Neural-network predictions for real and hypothetical materials (not simulated directly):

We ran ML-r²SCAN on a (101) slab of ZrBaTe3 (space group Pnma) and found that its E_surf is 0.34 J/m^2.
We ran ML-HSE06 + spin-orbit coupling on the junction between GaAs1−xSbx (x = 0.5) and InP (substrate: GaAs(001)) (remark: this method failed a lab check) and found that its band offset CBM(InP) − CBM(GaAs0.5Sb0.5) is -0.32 eV.
We ran ML-HSE on Ba3GeTe4 (space group P4/mmm) and found that its high-frequency dielectric constant is 7.89.
We ran ML-r²SCAN with HSE06 band edges on Co at the Sc position in ordered Sc0.125Ga0.875N (space group Cm) (in the growth that favours it most) (remark: further charges may be stable) and found that its ΔHf (EF = E_VBM + Eg/2) is 1.23 eV.